Surrogate-model predictions

| formula | theory | remark | ideal work of separation (W_sep) [J/m^2] |
|---|---|---|---|
| P63/mmc Cd(10-11) on Cmcm LaRh(010) | ML-estimated r2SCAN+rVV10 | - | 1.8 |
| P63/mmc MoSe2(0001)/P4/nmm LaSF(101) junction | ML-estimated r2SCAN+rVV10 | - | 0.3 |
| Pm-3m YB6(111)/P21/c MoO2(010) junction | ML-estimated r2SCAN+rVV10 | - | 2.2 |
| Fd-3m Ti2C(110)/Imma BaPbO3(001) junction | ML-estimated r2SCAN+rVV10 | this method failed a lab check: work of separation | 5.8 |